Machine-learning estimates, not calculations

## monoclinic NbTe2(20-1)/hexagonal Mo2GaC(0001) stack
ML-estimated r2SCAN+rVV10 results
work of separation: 2.21 J/m2

## hexagonal Ru(0001)/fcc Cu(110) stack
ML-estimated r2SCAN+rVV10 results
work of separation: 3.64 J/m2

## trigonal Ta2C(10-10)/tetragonal VNi3(112) stack
ML-estimated r2SCAN+rVV10 results
work of separation: 5.51 J/m2

## I4/mmm Pa(110) on P213 PtAl(110)
ML-estimated r2SCAN+rVV10 results
work of separation: 4.27 J/m2

## tetragonal CdZnTe2(100) [zincblende (110)]/orthorhombic Sr2Si(100) stack
ML-estimated r2SCAN+rVV10 results
work of separation: 1.12 J/m2

## antifluorite Rh2P(100)/rock-salt LiF(100) stack
ML-estimated r2SCAN+rVV10 results
remark: this method failed a lab check: work of separation
work of separation: 1.1 J/m2

## cubic Si(110)/rhombohedral LaAlO3(11-20) stack
ML-estimated r2SCAN+rVV10 results
work of separation: 1.89 J/m2

## orthorhombic Zr3AlN(001)/cubic SrF2(110) stack
ML-estimated r2SCAN+rVV10 results
remark: this method failed a lab check: work of separation
work of separation: 0.9 J/m2